Surrogate-model predictions

| crystal | symmetry | system | functional | remark | result |
|---|---|---|---|---|---|
| monoclinic HfO2 | - | nearest-neighbour configuration of a single Y atom replacing Hf and S on the O sublattice | ML-predicted HSE06 | - | neutral complex dissociation energy 1.61 eV |
| Ga2O3 | C2/m | interstitial W diffusion, β-phase, charge +1 | ML-predicted r2SCAN | - | hopping barrier for long-range diffusion 0.94 eV |
| monoclinic ZrO2 | - | Sc_Zr substitution beside barium in place of one zirconium atom | ML-HSE06 | - | binding energy of the complex formed via Ba_Zr(+1) + Sc_Zr(-1) → Ba_Zr–Sc_Zr(0) 0.92 eV |
| TiO2 | I41/amd | Co(i) in charge state +2, anatase | surrogate r2SCAN | - | diffusion barrier 0.79 eV |
| hexagonal La2O3 | P-3m1 | nearest-neighbor pair of zirconium on the lanthanum site and scandium in place of one lanthanum atom | ML-HSE06 | shallow levels aren't counted | transition level above valence band (+2/+1) 0.48 eV |
| TaN | P-6m2 | K_N-V_N pair, WC-type | surrogate r2SCAN | - | migration energy 4.42 eV |
| 4H-SiC | - | magnesium substituting for silicon paired with interstitial nitrogen | ML-estimated HSE06 | - | pair binding energy at total charge -2 0.53 eV |
| zinc-blende GaP | - | vacancy-assisted C on Ga sites (with V_Ga) carrying total charge -2 | estimated HSE06 | - | energy barrier for diffusion (excluding formation) 2.93 eV |